ML-r2SCAN gives the orthorhombic Pd2Y2Er5Te2 (010) surface (Imm2, No. 44) a surface energy γ of 0.80 J/m².